{"compound": "Bi₄Mg₅Sr", "space_group": "P3̄m1", "method": "ML-r²SCAN and r²SCAN+rVV10", "ε_s": 23}
{"compound": "ZrTb₂O₅", "space_group": "C2/c", "method": "ML-DFT (r2SCAN)", "ε_s": 23}
{"compound": "TlCeP2S6", "space_group": "P21/c", "method": "ML-r²SCAN and r²SCAN+rVV10", "ε_s": 12}
{"compound": "Na15Ca2Hf6Bi2F49", "space_group": "P-3m1", "method": "ML-DFT (r2SCAN)", "ε_s": 9}
{"compound": "AlHfCN", "space_group": "P1", "method": "ML-HSEsol", "ε_s": 18}
{"compound": "K2PbCl6", "space_group": "Fm-3m", "method": "ML-r²SCAN and r²SCAN+rVV10", "ε_s": 8}
{"compound": "Al₄ErNdI₂O₈", "space_group": "C2/c", "method": "ML-DFT (r2SCAN)", "ε_s": 11}
{"compound": "AlMg₂NaS₄", "space_group": "Pmn2₁", "method": "ML-DFT (r2SCAN)", "ε_s": 6.3}
{"compound": "Al₂Mg₂O₅", "space_group": "I4̄", "method": "ML-DFT (r2SCAN)", "ε_s": 6.1}
{"compound": "HfFeSbO₆", "space_group": "P312", "method": "ML-r²SCAN+U and HSE06", "ε_s": 20}
{"compound": "PtGa₂Sr₃Na₂O₉", "space_group": "Imm2", "method": "ML-DFT (r2SCAN)", "ε_s": 13}
{"compound": "MnBaO₂Br", "space_group": "Cmcm", "method": "ML-r²SCAN+rVV10 and HSE06", "ε_s": 9}
{"compound": "BaKBO₃", "space_group": "P2₁/c", "method": "ML-DFT (r2SCAN)", "ε_s": 10}
{"compound": "Mg₂NaK₃Si₂O₈", "space_group": "C2", "method": "ML-hybrid DFT (HSE06)", "ε_s": 8}
{"compound": "TiSn₂O₆", "space_group": "P4₂/mnm", "method": "ML-DFT (r2SCAN)", "ε_s": 22}
{"compound": "Ca₄GeP₄", "space_group": "P4₂/nmc", "method": "ML-DFT (r2SCAN)", "ε_s": 16}
{"compound": "Ta₃Ba₂CsO₁₀", "space_group": "P4/mmm", "method": "ML-DFT (r2SCAN)", "ε_s": 62}
{"compound": "SnSr₅Te₆", "space_group": "C2/m", "method": "ML-r²SCAN and r²SCAN+rVV10", "ε_s": 19}
{"compound": "MnNb2O6", "space_group": "C2/m", "method": "ML-hybrid DFT (HSE06)", "ε_s": 22}
{"compound": "YIrO3", "space_group": "P21/c", "method": "ML-DFT (r2SCAN)", "ε_s": 17}
{"compound": "Ru₂Cd₂O₇", "space_group": "Fd3̄m", "method": "ML-r²SCAN and HSE06", "ε_s": 41}
{"compound": "Ba₂Ge₇O₁₆", "space_group": "P4̄b2", "method": "ML-hybrid DFT (HSE06)", "ε_s": 10}
{"compound": "AgCl₂·2H₂O", "space_group": "C2/c", "method": "ML-r²SCAN and r²SCAN+rVV10", "ε_s": 8}
{"compound": "CuRa₄AsS₃", "space_group": "P3̄m1", "method": "ML-r²SCAN and r²SCAN+rVV10", "ε_s": 15}